Predictions of a model fitted to DFT for possibly hypothetical materials (not simulated directly):

A (010)-oriented surface of Ba2Ge7HfO20Pb2 (space group Cmcm, no. 63) (from the bulk band edges) was studied in ML-HSE06 hybrid DFT, where its valence band maximum below the vacuum level equals 6.2 eV.

Within ML-r2SCAN+rVV10, a (201)-oriented surface of HgIn2S6 (space group C2/m, no. 12) (from the bulk band edges) is found to have a valence band maximum below the vacuum level of 6.0 eV.

Within ML-HSE06 hybrid DFT, a (010)-oriented surface of O13Se5Y2 (space group P-1, no. 2) (from the bulk band edges) is found to have a valence band maximum below the vacuum level of 7.4 eV.

Within ML-r2SCAN+U, a (100)-oriented surface of Ca3GeMo3O13Sr2 (space group C2/m, no. 12) (from the bulk band edges) is found to have a valence band maximum below the vacuum level of 3.6 eV.

A (101)-oriented surface of Al2As2Sr (space group P2/m, no. 10) (from the bulk band edges) was studied in ML-HSE06 hybrid DFT, where its valence band maximum below the vacuum level equals 3.4 eV.

Within ML-r2SCAN meta-GGA, a (100)-oriented surface of trirutile LiO6TaW (from the bulk band edges) is found to have a valence band maximum below the vacuum level of 8.0 eV.

Within ML-HSE06 hybrid DFT, the (001) surface of SrMnZnP2 (space group Pbca) (from the bulk band edges) is found to have a valence band maximum below the vacuum level of 4.0 eV.

Within ML-HSE06 hybrid DFT, a (10-11)-oriented surface of BaMgO8S2 (space group R3m, no. 160) (from the bulk band edges) is found to have a valence band maximum below the vacuum level of 7.6 eV.

Within ML-HSE06 hybrid DFT, a (001)-oriented surface of Cd3Mg2S4Te (space group I-4m2, no. 119) (from the bulk band edges) is found to have a valence band maximum below the vacuum level of 6.2 eV.

The (010) surface of CoPO3F·3H2O (space group P-1) (from the bulk band edges) was studied in ML-r2SCAN+U+rVV10, where its valence band maximum below the vacuum level equals 6.1 eV.

Within ML-HSE06 hybrid DFT, the (11-1) surface of LuTaO4 (space group C2/c) (from the bulk band edges) is found to have a valence band maximum below the vacuum level of 6.6 eV.

Within ML-r2SCAN meta-GGA, a (10-14)-oriented surface of KNa3PuS16Sc8 (space group R-3m, no. 166) (from the bulk band edges) is found to have a valence band maximum below the vacuum level of 5.6 eV.

Within ML-HSE06 hybrid DFT, a (01-1)-oriented surface of GaOPS3 (space group P1, no. 1) (from the bulk band edges) is found to have a valence band maximum below the vacuum level of 7.7 eV.

A (201)-oriented surface of IrMg2O4 (space group Cmmm, no. 65) (from the bulk band edges) was studied in ML-r2SCAN meta-GGA, where its valence band maximum below the vacuum level equals 4.7 eV.

Within ML-HSE06 hybrid DFT, a (01-12)-oriented surface of BFeO3 (space group R-3c, no. 167) (from the bulk band edges) is found to have a valence band maximum below the vacuum level of 9.0 eV.

A (100)-oriented surface of C18H16ZnN14O2 (space group P-1, no. 2) (from the bulk band edges) was studied in ML-r2SCAN+rVV10, where its valence band maximum below the vacuum level equals 6.3 eV.

A (112)-oriented surface of Mg2SeTe (space group Cmm2, no. 35) (from the bulk band edges) was studied in ML-HSE06 hybrid DFT, where its valence band maximum below the vacuum level equals 6.4 eV.

Within ML-r2SCAN meta-GGA, the (001) surface of Nb2O5 (space group Pnma) (from the bulk band edges) is found to have a valence band maximum below the vacuum level of 8.8 eV.

A (130)-oriented surface of B2Ga4O9 (space group Pbam, no. 55) (from the bulk band edges) was studied in ML-HSE06 hybrid DFT, where its valence band maximum below the vacuum level equals 8.9 eV.

Within ML-r2SCAN+rVV10, the (10-14) surface of SbGeSe3 (space group R-3) (from the bulk band edges) is found to have a valence band maximum below the vacuum level of 5.0 eV.

Within ML-HSE06 hybrid DFT, a (10-11)-oriented surface of CdO24P6Ti4 (space group R-3, no. 148) (from the bulk band edges) is found to have a valence band maximum below the vacuum level of 9.7 eV.

A (100)-oriented surface of B3FGeN4 (space group Pnma, no. 62) (from the bulk band edges) was studied in ML-r2SCAN meta-GGA, where its valence band maximum below the vacuum level equals 7.9 eV.

A (2-1-12)-oriented surface of HfO6SbSc (space group P312, no. 149) (from the bulk band edges) was studied in ML-HSE06 hybrid DFT, where its valence band maximum below the vacuum level equals 8.5 eV.

Within ML-HSE06 hybrid DFT, the (11-20) surface of CaZnSe2 (space group R3m) (from the bulk band edges) is found to have a valence band maximum below the vacuum level of 5.3 eV.